Surrogate-model predictions

Within estimated r2SCAN+rVV10, TiAl(110) [P4/mmm] on a K2PtS2(001) [Immm] substrate (remark: this method failed a lab check: work of separation) is found to have a work of separation (WoS) of 0.3 J m-2.
Im-3m Mo(110) on I4/mmm RbAgO(101) was studied in estimated r2SCAN+rVV10 (remark: this method failed a lab check: work of separation), where its work of separation (WoS) equals 0.5 J m-2.
Cu3Al(100) [Pmmn] on a Sr(10-10) [P63/mmc] substrate was studied in estimated r2SCAN+rVV10, where its work of separation (WoS) equals 1.8 J m-2.
HfSi2(010) [Cmcm] on a V3Sb(111) [Pm-3n] substrate was studied in estimated r2SCAN+rVV10, where its work of separation (WoS) equals 4 J m-2.
Within estimated r2SCAN+rVV10, MgB2(0001) [P6/mmm] on a CaSnO3(0001) [R-3] substrate (remark: this method failed a lab check: work of separation) is found to have a work of separation (WoS) of 1 J m-2.
Within estimated r2SCAN+rVV10, CaTiO3(100) [Pnma] on a Ba3SiO5(112) [I4/mcm] substrate is found to have a work of separation (WoS) of 0.7 J m-2.
Hg3S2Cl2(100) [I213] on a RbLaSe2(10-14) [R-3m] substrate was studied in estimated r2SCAN+rVV10, where its work of separation (WoS) equals 0.9 J m-2.
SrRuO3(100) [Pnma] on a ZrCoBi(110) [F-43m] substrate was studied in estimated r2SCAN+rVV10 (remark: this method failed a lab check: work of separation), where its work of separation (WoS) equals 2.1 J m-2.
BiSe2(100) [C2/m] on a MgO(100) [Fm-3m] substrate was studied in estimated r2SCAN+rVV10, where its work of separation (WoS) equals 0.4 J m-2.
Within estimated r2SCAN+rVV10, TiAl(101)/KCl(110) (remark: this method failed a lab check: a work of adhesion's change between two substrates) is found to have an interfacial cleavage energy of 0.6 J m-2.
Within estimated r2SCAN+rVV10, NiMnSb(110) [F-43m] on an InN(11-20) [P63mc] substrate (remark: this method failed a lab check: work of separation) is found to have a work of separation (WoS) of 1.8 J m-2.
Within estimated r2SCAN+rVV10, Pbcn Mo2C(010) on P-3m1 Ta2C(10-10) is found to have a work of separation (WoS) of 5.5 J m-2.
LaTe(100) [Fm-3m] on a TbMg(111) [Pm-3m] substrate was studied in estimated r2SCAN+rVV10, where its work of separation (WoS) equals 1.2 J m-2.
TmNiSb(100) [F-43m] on a CdZnTe2(001) [P-4m2] [zincblende (100)] substrate was studied in estimated r2SCAN+rVV10, where its work of separation (WoS) equals 1.5 J m-2.
YPt2(111) [Fd-3m] on a ZrIr3(100) [Pm-3m] substrate was studied in estimated r2SCAN+rVV10, where its work of separation (WoS) equals 4.7 J m-2.
Within estimated r2SCAN+rVV10, P63/mmc Re(0001) on F-43m AlP(110) (remark: this method failed a lab check: work of separation) is found to have a work of separation (WoS) of 2.8 J m-2.
PtCoO2(0001) [R-3m] on a SrCaSn(001) [Pnma] substrate was studied in estimated r2SCAN+rVV10 (remark: this method failed a lab check: work of separation), where its work of separation (WoS) equals 4 J m-2.
Within estimated r2SCAN+rVV10, LiBr(110) [Fm-3m] on an AlO2H(100) [Pnma] substrate is found to have a work of separation (WoS) of 0.2 J m-2.
Within estimated r2SCAN+rVV10, As2Te3(201) [C2/m] on a SrO2(001) [I4/mmm] substrate is found to have a work of separation (WoS) of 0.2 J m-2.
Within estimated r2SCAN+rVV10, Ir(001) on O-ended PtCoO2(01−11) (delafossite structure) (remark: this method has passed no lab check, and failed one on pairs that react) is found to have an interfacial cleavage energy of 2.9 J m-2.
Ti2Se(100) [Pnnm] on a CaAg(010) [Cmcm] substrate was studied in estimated r2SCAN+rVV10, where its work of separation (WoS) equals 1.5 J m-2.
P4/mmm BaNb4O6(001) on P63/mmc Pt2B(0001) was studied in estimated r2SCAN+rVV10, where its work of separation (WoS) equals 1.8 J m-2.
Within estimated r2SCAN+rVV10, Pbam Ru5Si3(010) on I4/mcm CoSn2(101) is found to have a work of separation (WoS) of 2.7 J m-2.
Cc Cu2SiSe3(010) on F-43m BN(110) was studied in estimated r2SCAN+rVV10, where its work of separation (WoS) equals 0.3 J m-2.
Ce(001)/CaTiO3(100) was studied in estimated r2SCAN+rVV10 (remark: this method failed a lab check: a work of adhesion's change between two substrates), where its interfacial cleavage energy equals 2 J m-2.
Cd(0001) [P63/mmc] on a ZrTe3(001) [P21/m] substrate was studied in estimated r2SCAN+rVV10, where its work of separation (WoS) equals 0.6 J m-2.
Within estimated r2SCAN+rVV10, SrTl(100) [Pm-3m] on a Lu(0001) [P63/mmc] substrate is found to have a work of separation (WoS) of 2.2 J m-2.
Within estimated r2SCAN+rVV10, VH2(110) [Fm-3m] on a CrN(100) [Fm-3m] substrate (remark: this method failed a lab check: work of separation) is found to have a work of separation (WoS) of 2.6 J m-2.
Within estimated r2SCAN+rVV10, W(100) [Im-3m] on a MnF2(100) [P42/mnm] substrate (remark: this method failed a lab check: work of separation) is found to have a work of separation (WoS) of 1.9 J m-2.
Pm-3m Ni3Ge(111) on Cmcm CrB(010) was studied in estimated r2SCAN+rVV10, where its work of separation (WoS) equals 4.4 J m-2.
Within estimated r2SCAN+rVV10, P63/mmc Nb4AlC3(0001) on Cmcm Pd3Te2(010) is found to have a work of separation (WoS) of 3.3 J m-2.
NbIr(110) [P4/mmm] on an YIr2(110) [Fd-3m] substrate was studied in estimated r2SCAN+rVV10, where its work of separation (WoS) equals 4.7 J m-2.